Surrogate-model predictions

surrogate r²SCAN+rVV10 gives Pnnm RuP2(001) on P63/mmc LiNbO2(0001) a work of separation of 1.04 J/m².

surrogate r²SCAN+rVV10 gives a F-43m GaSb(110)/R-3m RbTbSe2(10-14) junction a work of separation of 0.38 J/m².

surrogate r²SCAN+rVV10 gives Pm-3m YB6(110) on Pnma PrScO3(001) (remark: this method failed a lab check: work of separation) a work of separation of 2.17 J/m².

surrogate r²SCAN+rVV10 gives a film of Be(0001) on Mg-terminated aluminium diboride-structured MgB2(0001) (remark: this method has passed no lab check, and failed one on pairs that react) a work of separation of 2.41 J/m².

surrogate r²SCAN+rVV10 predicts that a P-6m2 LiPd(10-10)/I-42d CuAlTe2(110) junction (remark: this method failed a lab check: work of separation) has a work of separation of 1.64 J/m².

surrogate r²SCAN+rVV10 predicts that an I-42d SiO2(100)/Ia-3 Lu2O3(110) junction has a work of separation of 2.36 J/m².

surrogate r²SCAN+rVV10 gives a Fm-3m YSb(100)/Cmcm VB(010) junction a work of separation of 3.25 J/m².

surrogate r²SCAN+rVV10 gives a Fm-3m LuS(100)/P63/mmc Ru(10-11) junction a work of separation of 2.85 J/m².

surrogate r²SCAN+rVV10 predicts that a P63/m Si3N4(10-10)/Pnnm RuP2(010) junction has a work of separation of 1.83 J/m².

surrogate r²SCAN+rVV10 gives a Fm-3m LaSe(100)/F-43m SiC(100) junction (remark: this method failed a lab check: work of separation) a work of separation of 3.39 J/m².

surrogate r²SCAN+rVV10 predicts that a Pm-3m TiTc(111)/Pm-3m TaIr3(100) junction has a work of separation of 5.16 J/m².

surrogate r²SCAN+rVV10 gives a P63/mmc CrSb(10-10)/Fm-3m Pt(100) junction a work of separation of 3.4 J/m².

surrogate r²SCAN+rVV10 predicts that a P63/mmc C(0001)/P63/mmc VP(10-10) junction has a work of separation of 0.35 J/m².

surrogate r²SCAN+rVV10 gives a 4H SiC(10-10)/Imma BaPbO3(110) junction a work of separation of 2.84 J/m².

surrogate r²SCAN+rVV10 gives an I4/mcm Pt3Ge(101)/P63/mmc TaS2(0001) junction a work of separation of 1.81 J/m².

surrogate r²SCAN+rVV10 gives a film of Nb(110) on rock salt-structured TiC(110) (remark: this method has passed no lab check, and failed one on pairs that react) a work of separation of 4.99 J/m².

surrogate r²SCAN+rVV10 gives P63/mmc Mg(10-11) on P4/nmm LaCuOSe(100) (remark: this method failed a lab check: work of separation) a work of separation of 0.99 J/m².

surrogate r²SCAN+rVV10 gives a Pm-3m LaMg(110)/Pnma HfSi(001) junction a work of separation of 2.21 J/m².

surrogate r²SCAN+rVV10 predicts that a Fm-3m Pb(111)/P4/mmm CuAu(001) junction has a work of separation of 2.2 J/m².

surrogate r²SCAN+rVV10 predicts that an I4/mcm Mo2B(001)/R3m BaTiO3(11-20) junction (remark: this method failed a lab check: work of separation) has a work of separation of 1.87 J/m².

surrogate r²SCAN+rVV10 predicts that a Pnma Ru2Si(010)/Pmc21 AlGaN2(100) [wurtzite (11-20)] junction (remark: this method failed a lab check: work of separation) has a work of separation of 2.57 J/m².

surrogate r²SCAN+rVV10 predicts that a film of AgMg(110) on GeO2(0001) (quartz type) (remark: this method failed a lab check: a work of adhesion's change between two substrates) has a work of separation of 0.58 J/m².

surrogate r²SCAN+rVV10 gives Fm-3m HfB12(110) on R-3 Mo3Te4(01-12) a work of separation of 1.42 J/m².

surrogate r²SCAN+rVV10 gives a film of Re(0001) on orthorhombic perovskite-structured LaInO3(001) (remark: this method failed a lab check: a work of adhesion's change between two substrates) a work of separation of 2.13 J/m².

surrogate r²SCAN+rVV10 predicts that an I4/mmm In(001)/P6/mmm LaGa2(10-12) junction has a work of separation of 1.82 J/m².

surrogate r²SCAN+rVV10 predicts that Cu(001) on NbB(010) (CrB structure) (remark: this method has passed no lab check, and failed one on pairs that react) has a work of separation of 3.61 J/m².

surrogate r²SCAN+rVV10 gives Pnma GeS(100) on P63mc CdSe(10-10) a work of separation of 0.42 J/m².

surrogate r²SCAN+rVV10 predicts that a Fm-3m LaS(100)/Pnma Nb2C(201) junction has a work of separation of 1.89 J/m².

surrogate r²SCAN+rVV10 predicts that Ta(110) on Li3PO4(110) (lithiophosphate structure) (remark: this method failed a lab check: a work of adhesion's change between two substrates) has a work of separation of 0.84 J/m².

surrogate r²SCAN+rVV10 gives a P42/mnm Ti2N(110)/Fm-3m HfC(100) junction a work of separation of 2.78 J/m².

surrogate r²SCAN+rVV10 predicts that a Pm-3n Mo3Ge(100)/I-42d CuBS2(101) junction (remark: this method failed a lab check: work of separation) has a work of separation of 2.41 J/m².

surrogate r²SCAN+rVV10 predicts that a Pm-3m HfIr3(111)/Pm-3m VTc(111) junction has a work of separation of 4.89 J/m².